# Approximate values from a learned model for real and hypothetical materials

We ran ML-HSE06 on Ce₃HfO₈ (space group Amm2) and found that its predicted energy gap is 3.41 eV.

We ran ML-HSE06 on TlSmP2Se6 (space group P21) (remark: 4f levels left out) and found that its predicted energy gap is 2.20 eV.

We ran ML-G0W0 with spin-orbit coupling on LaScCBr2 (space group P21/m) and found that its predicted energy gap is 1.73 eV.

When La₃N₂Sb (space group Immm) is calculated with ML-HSE06, the predicted energy gap is 0.04 eV.

We ran ML-HSE06 on Al₃O₁₂PaTa₂ (space group I4₁/amd) and found that its predicted energy gap is 4.79 eV.

When BaBr₂Cl₂Pb (space group P4mm) is calculated with ML-HSE06, the predicted energy gap is 4.26 eV.

When RbIO3 (space group R3m) is calculated with ML-HSE06, the predicted energy gap is 3.96 eV.

We ran ML-HSE06 on InO₉Ta₃ (space group Pnma) and found that its predicted energy gap is 3.94 eV.

We ran ML-HSE06 on F₆GaTa (space group Ia3̄) and found that its predicted energy gap is 5.23 eV.

We ran ML-DD-RSH-CAM with spin-orbit coupling on As₄Ba₂Cu₂S₁₃Si₂ (space group P1̄) and found that its predicted energy gap is 3.20 eV.

When Ba₂GaInSe₅ (space group Cmc2₁) is calculated with ML-HSE06, the predicted energy gap is 1.84 eV.

When PbHgCd5In8Se20 (space group I-4) is calculated with ML-HSE06, the predicted energy gap is 0.95 eV.

We ran ML-HSE06 on Ca₃LiO₁₂PaTi₃ (space group Pca2₁) and found that its predicted energy gap is 4.28 eV.

When Cl₄O₂Rb₂Te (space group C2/m) is calculated with ML-HSE06, the predicted energy gap is 3.40 eV.

We ran ML-HSE06 on Cl₆InNa₃ (space group P3̄1c) and found that its predicted energy gap is 5.27 eV.

We ran ML-HSE06 on Ca₅Ge₂H₂O₈ (space group P2₁/c) and found that its predicted energy gap is 5.48 eV.

When GeSSi (space group P1̄) is calculated with ML-HSE06, the predicted energy gap is 0.90 eV.

When LiGeSeS (space group C2/m) is calculated with ML-HSE06, the predicted energy gap is 2.04 eV.

We ran ML-HSE06 on Nb₂O₂PtSe₆Tl₂ (space group P1̄) and found that its predicted energy gap is 1.06 eV.

When C₉Rb₄Se₉ (space group P1̄) is calculated with ML-HSE06, the predicted energy gap is 1.95 eV.

We ran ML-HSE06 on Cs₃Hf₂PS₁₁ (space group P2₁/c) and found that its predicted energy gap is 3.13 eV.

We ran ML-HSE06 on C₁₆H₈Cl₃NS₃ (space group P1̄) and found that its predicted energy gap is 2.39 eV.

We ran ML-HSE06 on BaH₄Sr (space group P6₃/mmc) and found that its predicted energy gap is 2.64 eV.

When Na20Yb2Al2Sn24Os (space group P-1) is calculated with ML-HSE06, the predicted energy gap is 0.53 eV.

When AsNaSSe (space group Pm) is calculated with ML-HSE06, the predicted energy gap is 0.89 eV.

When CsF₆PdRh (space group Imma) is calculated with ML-HSE06, the predicted energy gap is 2.44 eV.

When In₂SnTe (space group I4̄2d) is calculated with ML-evGW0, the predicted energy gap is 0.30 eV.

When As₂Au₅O₂₀P₃ (space group Pmmn) is calculated with ML-GW (G₀W₀@r²SCAN), the predicted energy gap is 3.73 eV.

When AlInMnSe₄ (space group I4̄) is calculated with ML-HSEsol, the predicted energy gap is 2.63 eV.

When Ca₂Cs₂S₄Se (space group P3̄m1) is calculated with ML-GW (G₀W₀@HSE06), the predicted energy gap is 3.00 eV.

We ran ML-GW (G₀W₀@HSE06) on Mn3Ni12Sb (space group R-3m) and found that its predicted energy gap is 0.19 eV.

We ran ML-HSE06 on Cu₂F₇Li₂Rb (space group I4/mmm) and found that its predicted energy gap is 3.05 eV.